ML-r2SCAN meta-GGA predicts that rhombohedral ZrNbZn4 (R3, No. 146) has a ΔEf of -0.2 eV/atom.
an ML model of a dielectric-dependent hybrid + SOC gives a β-Ga1.75In0.25O3/β-In0.5Al0.5GaO3 heterostructure (substrate: β-Ga2O3(−201)) (remark: this method failed a lab check) a barrier height for holes going from β-In0.25Ga1.75O3 to β-Al0.5In0.5GaO3 of -0.3 eV.
ML-r²SCAN with HSE06 band edges predicts that the RhSb/InGaAs2(110) interface (remark: this method failed a lab check) has a φBn of 0.0 eV.
ML-r²SCAN+rVV10 gives triclinic In3H3Se8O8F4 (P1, No. 1) a hole effective mass of 5 m_e.
ML-r²SCAN with HSE06's shift gives amorphous Sn0.44La0.4Ge0.08In0.08O1.76 (remark: a learned potential made the glass; this method failed a lab check) a predicted optical band gap Eg from the Tauc plot of 3.5 eV.
ML-r2SCAN meta-GGA predicts that orthorhombic CaMg3S4 (Cmmm, No. 65) (at 300 K) has an isotopically pure lattice thermal conductivity of 7 W/m-K.
an ML model of a learned potential predicts that amorphous Si0.1As0.37Se0.53 has a dens. of 3.9 g/cm3.
ML-r2SCAN meta-GGA gives orthorhombic BaSi2S2N2 (Cmc2_1, No. 36) a hole effective mass of 1.4 m_e.